Estimates from a network trained on simulations for known or invented materials (not simulated directly).

AuSn4SeS2 (P2/m) / ML-r2SCAN / product of resistivity and mean free path: 19.9 ×10⁻¹⁶ Ω m²
La4In5Ge2 (P2/m) / ML-r2SCAN / product of resistivity and mean free path: 25.5 ×10⁻¹⁶ Ω m²
intermetallic CdTb5Sn3 (P63/mcm) / ML-r2SCAN / product of resistivity and mean free path: 26.9 ×10⁻¹⁶ Ω m²
FeNi4Cu3 (Cm) / ML-r2SCAN / product of resistivity and mean free path: 9.7 ×10⁻¹⁶ Ω m²
intermetallic V5Mg6Zr (Cmmm) / ML-r2SCAN / product of resistivity and mean free path: 32.9 ×10⁻¹⁶ Ω m²
intermetallic Ag2Pd4Tc (P6mm) / ML-r2SCAN / product of resistivity and mean free path: 12.5 ×10⁻¹⁶ Ω m²
cubic perovskite lanthanum manganese oxide / ML-r2SCAN+U / product of resistivity and mean free path: 32.4 ×10⁻¹⁶ Ω m²
RhPtGe (F-43m) / ML-r2SCAN / product of resistivity and mean free path: 10.7 ×10⁻¹⁶ Ω m²
BaLaGa5Bi3 (P-43m) / ML-r2SCAN+rVV10 / product of resistivity and mean free path: 23.1 ×10⁻¹⁶ Ω m²
Ba2MgTi3Ni3Sn3 (P4mm) / ML-r2SCAN / product of resistivity and mean free path: 37.9 ×10⁻¹⁶ Ω m²
GeZnSb (P4/nmm) / ML-r2SCAN / product of resistivity and mean free path: 18.9 ×10⁻¹⁶ Ω m²
intermetallic Ni3GaAl2 (P4/mmm) / ML-r2SCAN / product of resistivity and mean free path: 7.8 ×10⁻¹⁶ Ω m²